- HfTiNi2Sb2 (Pm): ML-r2SCAN shifted to the HSE06 gap onset of direct absorption at 10 per μm 1.37 eV
- Mg2ZnNi6O9 (Cc): ML-HSE06 estimated band gap with spin-orbit coupling 4.21 eV
- AuPt5P2 (No. 140): ML-r²SCAN cohesive energy 5.13 eV/atom
- In2Eu2BaO7 (No. 136): ML-r²SCAN universal anisotropy index 0.067
- La3Rb3SbAs2F3 (No. 140): ML-HSE06 estimated least direct gap 1.20 eV
- Sr3CsSbO6(10-11) surface (No. 167): ML-r²SCAN filled surface states above valence top 0.420 eV
- Sn12Ti (No. 65): ML-r²SCAN cohesive energy 3.24 eV/atom
- Sc6Sb5Te (No. 123): ML-r²SCAN resistivity times mean free path along worst axis 39.6 ×10⁻¹⁶ Ω m²
- As2Pt4Bi3 (No. 64): ML-r²SCAN permittivity at 633 nm (ε2) 24.8
- WCoCaBaO6 (No. 160): ML-r2SCAN+U electron density of states mass 3.4 m_e
- Cd12SmNdO16 (No. 160): ML-r²SCAN widest phonon gap 31 cm-1
- GaIn2MnO6 (No. 187): ML-r2SCAN+U highest longitudinal phonon frequency at gamma 686 cm-1
- In6YLa5 (No. 71): ML-r²SCAN Debye temperature 190 K
- PbMgSr2N (No. 123): ML-r²SCAN interband ε2 (1.5 eV) 4.89
- AlSc2Zr6 (No. 12): ML-r²SCAN reflectance (550 nm) 57.3 %
- ZnTaZr2C2 (No. 194): ML-r²SCAN magnetic moment 0.000 μB/atom
- orthorhombic MgB7(011)/tetragonal TiAl3(101) junction: ML-r2SCAN+rVV10 shortest distance across 2.10 Å
- ScNbO4 (scandium orthoniobate) (No. 13), Hf_Nb: ML-r2SCAN, against HSE06's band edges defect's deepest level, from the nearer band edge 1.00 eV
- cubic YP(100)/chalcopyrite ZnSnSb2(110) junction: ML-r2SCAN+rVV10 shortest distance across 2.44 Å
- Y7Li8Si10 (No. 65): ML-r²SCAN interband ε2 (5 eV) 8.6
- Rh4AlGa5 (P4/mmm): ML-r²SCAN interband ε2 (1.25 eV) 30.2
- C14H11NO3S (P-1): ML-r2SCAN+rVV10 shifted to the HSE06 gap onset of direct absorption at 1 per μm 3.81 eV
- Rh3Ni4Ir (No. 71): ML-r²SCAN magnetisation 0.712 T
- LiHF2 (I4/mcm): ML-r2SCAN shifted to the HSE06 gap refractive index at 589 nm (across c) 1.38
- SnInZr2 (No. 11): ML-r²SCAN interband ε2 (0.5 eV) 33.4
- AuNaCl4 (No. 36): ML-r²SCAN estimated band gap with spin-orbit coupling 1.81 eV
- LaAl2 (Fd-3m): ML-r²SCAN sunlight absorbed by an opaque piece 35.7 %
- In2Y2Si3 (No. 12): ML-r²SCAN rms Fermi velocity 4.78 ×10⁵ m/s
- Y3Rh9Si2Bi3 (No. 121): ML-r²SCAN estimated band gap with spin-orbit coupling 0.00 eV
- Ga2GeTe (I-42d), Sn on Ga's site, in the growth that favours it most: ML-r2SCAN+rVV10 with HSE06 band edges (remark: further charges may be stable) formation energy with Fermi level at valence band top (charge -1) 2.46 eV
- Sn3Ge2As2Se10 (No. 8): ML-r2SCAN+rVV10 distance to the next valence band 0.350 eV
- Au4PtPdCa (No. 25): ML-r²SCAN reflectance (550 nm) 55.2 %